Properties predicted by machine learning for known or invented materials (not calculations).

Compound, Symmetry, Case, Theory, Remark, Result
monoclinic Ga₂ZrO₅, P2/c, "Hᵢ, in the growth that favours it most", ML-r2SCAN with HSE06 band edges, further charges may be stable, formation energy with Fermi level in mid gap 0.10 eV
monoclinic Au₂Si₃S, P2₁, -, ML-HSEsol, -, formation energy -0.18 eV/atom
Pm3̄m LaAlO₃ (100) with a P6₃/mmc Hf (101̄0) overlayer, -, -, ML-r2SCAN+rVV10 with HSE06 band edges, this method failed a lab check, electron barrier 0.65 eV
orthorhombic BiH₄CdPO₄·H₂O, Pnma, -, ML-r2SCAN+rVV10, -, hole mass 2.31 m_e